Estimates, from a fitted model

ML-estimated bulk modulus [GPa]
TmH3, 91
NbC0.8676N0.0964, 291
GdAlS3, 78
BrLiO3, 30.4
Sc6InSe4, 80
AgGe2P3, 80
EuRh6, 182
Te0.27Se0.73, 17.4
HoZn13, 86
LiInGeO4, 107
Cr2Pb2CS3, 59
Os0.25Ru0.75 (P63/mmc, No. 194), 346
Mo1.21Ir1.79, 328
C2Co (Pmmn, No. 59), 243
FeMoO6Pd, 111
Dy2Se3, 71